Estimates for ideal, clean interfaces

According to ML-r²SCAN+rVV10, a cubic V3Sn (100)/cubic Nb3Ge (110) stack has a work of separation of 4.33 J/m².

At the ML-r²SCAN+rVV10 level, a defect chalcopyrite ZnAl2Se4 (100)/tetragonal ZnGa2Se4 (001) stack shows a work of separation of 0.74 J/m².